Surrogate-model predictions

HfSiO4 [I41/amd], interstitial Cu immediately neighbouring substitutional Ti on the Hf site | ML-predicted HSE06 (remark: shallow levels aren't counted) | -1/-2 thermodynamic level below the CBM: 0.71 eV
monoclinic HfO2, first-neighbour pair formed by the Lu-on-Hf substitution and substitutional C on the Hf site | ML-HSE06 (remark: shallow levels aren't counted) | ε(0/-1) measured down from the conduction band edge: 4.6 eV